According to ML-DFT-r2SCAN, Hf2V3Ge4 [Cmce, #64] has a root-mean-square Fermi velocity of 2.62 ×10⁵ m/s.
At the ML-DFT-r2SCAN level, La2MgZrGa4Se4 [Amm2, #38] shows a root-mean-square Fermi velocity of 4.99 ×10⁵ m/s.
According to ML-DFT-r2SCAN, SrCu4Au8 [I4/mmm, #139] has a root-mean-square Fermi velocity of 8.3 ×10⁵ m/s.
At the ML-DFT-r2SCAN level, YAg2GeSe4 [C2, #5] shows a root-mean-square Fermi velocity of 4.74 ×10⁵ m/s.
According to ML-DFT-r2SCAN, Hf2Sc2AlB4Ru7 [P-6m2, #187] has a root-mean-square Fermi velocity of 2.97 ×10⁵ m/s.
According to ML-DFT-r2SCAN, Co3Mg5 [P4/mmm] has a root-mean-square Fermi velocity of 6.09 ×10⁵ m/s.
At the ML-DFT-r2SCAN level, Zn5Ge [Cmmm] shows a root-mean-square Fermi velocity of 14.0 ×10⁵ m/s.
According to ML-DFT-r2SCAN, Ca2Co3PdAs4 [P-4m2, #115] has a root-mean-square Fermi velocity of 3.86 ×10⁵ m/s.
At the ML-DFT-r2SCAN level, LaTi2CoIr [I4mm] shows a root-mean-square Fermi velocity of 3.15 ×10⁵ m/s.
At the ML-DFT-r2SCAN level, Ba6Ca5Y3Ag3Sn3 [Pmma, #51] shows a root-mean-square Fermi velocity of 2.05 ×10⁵ m/s.
At the ML-DFT-r2SCAN level, Sc9Ti2Al3N4 [P-1, #2] shows a root-mean-square Fermi velocity of 2.06 ×10⁵ m/s.
At the ML-DFT-r2SCAN level, Ba5In4 [C2/m, #12] shows a root-mean-square Fermi velocity of 2.55 ×10⁵ m/s.